ML-r²SCAN predicts that tetragonal ZrNiRhZn (I-4m2, tetragonal) has a R_min at the reflectivity dip of 46.7 %. ML-r²SCAN gives tetragonal Ga2Co3IrW2 (P4/m, tetragonal) a density of states at the Fermi level of 0.348 per eV per atom. ML-r2SCAN+U predicts that tetragonal Ag2WF6 (P42/mnm, tetragonal) has a m* of holes parallel to the (001) plane of 5.1 m0. ML-r²SCAN gives hexagonal LiAlSi2C3 (P63/mmc, hexagonal) a hole effective mass along [001] of 1.55 m0.